Estimated by a model fitted to DFT

I41/amd Sn(101) on P63/mmc RhTe(10-10) by ML-estimated r²SCAN+rVV10 => W_sep 1.26 J m⁻²
Fe2P-type Pd2Si(10-10) on hexagonal Nb2AlC(0001) by ML-estimated r²SCAN+rVV10 => W_sep 4.41 J m⁻²
hexagonal WN(0001) on orthorhombic Sr2Ge(001) by ML-estimated r²SCAN+rVV10 (remark: this method failed a lab check: work of separation) => W_sep 2.8 J m⁻²
hexagonal CdS(0001)A on rhombohedral Sb2Te2Se(0001) by ML-estimated r²SCAN+rVV10 => W_sep 0.22 J m⁻²
Ni(001) on wurtzite-type GaN(10−10) by ML-estimated r²SCAN+rVV10 (remark: this method failed its lab check) => W_sep 2.84 J m⁻²
Pa-3 RuSe2(100) on Pm-3m KMnF3(100) by ML-estimated r²SCAN+rVV10 => W_sep 0.67 J m⁻²
antifluorite Rh2P(110) on chalcopyrite CaGeN2(001) by ML-estimated r²SCAN+rVV10 (remark: this method failed a lab check: work of separation) => W_sep 2.23 J m⁻²
orthorhombic SrBi2Ta2O9(100) on trigonal SrSb2O6(10-12) by ML-estimated r²SCAN+rVV10 => W_sep 1.73 J m⁻²
P63/mmc Nd(0001) on P4/mmm TiAl(101) by ML-estimated r²SCAN+rVV10 => W_sep 2.65 J m⁻²
Pd(111) on rock salt-type NaF(001) by ML-estimated r²SCAN+rVV10 (remark: this method failed a lab check: a work of adhesion's change between two substrates) => W_sep 0.47 J m⁻²
P42/mnm Ti2N(210) on Fm-3m Al(111) by ML-estimated r²SCAN+rVV10 => W_sep 2.9 J m⁻²
P63/mmc Hf(10-11) on Fm-3m MgSe(100) by ML-estimated r²SCAN+rVV10 (remark: this method failed a lab check: work of separation) => W_sep 1.62 J m⁻²